Approximate values from a learned model for materials that may not exist

ML-r2SCAN+rVV10 shifted to the HSE06 gap predicts that Ca$_{2}$InS$_{5}$Sc [P3] has a refractive index at 589 nm of 2.53.

ML-DFT-r2SCAN gives AlFe$_{4}$Rh$_{2}$Zn [P-4m2] a dip reflectance of 49.4 %.

ML-r2SCAN+rVV10 shifted to the HSE06 gap predicts that C$_{9}$H$_{16}$BNbTe [Cc] has a birefringence Δn at 589 nm of 0.234.

ML-DFT-r2SCAN predicts that Al$_{2}$Ru$_{3}$Y [P-3m1] has a highest plasma frequency ω$_{p}$ in any direction of 4.75 eV.

ML-r2SCAN+rVV10 gives Al$_{8}$As$_{7}$P [F-43m] a Debye temperature θ$_{D}$ from the average phonon frequency of 481 K.

ML-DFT-r2SCAN predicts that C$_{4}$MnV$_{4}$ [I-4m2] has a largest site-resolved magnetic moment of 2.44 Bohr magnetons.

ML-DFT-r2SCAN gives Cu$_{2}$Zr [I4/mmm] a largest site-resolved magnetic moment of 0.239 Bohr magnetons.

ML-r2SCAN+rVV10 gives the (100) surface of cesium tetrabromopalladate(II) (Cs$_{2}$PdBr$_{4}$) [P4/mmm] a predicted surface gap of 1.63 eV.

ML-r2SCAN + spin-orbit coupling gives O$_{2}$Rb$_{6}$Te [P31m] a r2SCAN E$_{g}$ w/ SOC of 1.55 eV.

ML-DFT-r2SCAN predicts that In$_{3}$LaNi$_{3}$Sr [P-3m1] has a second-order elastic constant C$_{11}$ of 110 GPa.

ML-r2SCAN+rVV10 shifted to the HSE06 gap gives K8Y4FeBi3Te16 [P2/m] an ideal solar cell efficiency η (thickness L = 0.5 μm, direct absorption) of 26.3 %.

ML-DFT-r2SCAN predicts that MgMnTe2 [I-42d] has a Young's modulus (Y) of 34.4 GPa.

ML-r2SCAN+rVV10 gives Fr2SrZnAt6 [P21/c] a theoretical density of 6.44 g/cm³.

ML-DFT-r2SCAN predicts that Ge$_{7}$Ir$_{8}$Rh$_{8}$Zr$_{6}$ [Fm-3m] has a vibrational zero-point energy of 29.8 meV per atom.

ML-DFT-r2SCAN gives Cu$_{2}$SbTe$_{3}$ [P-3m1] a N(E$_{F}$) including spin-orbit coupling of 0.453 per eV per atom.

ML-DFT-r2SCAN gives AgAl9P4Se8 [C2] a F$_{vib}$ including zero-point energy at 298 K of 0 meV per atom.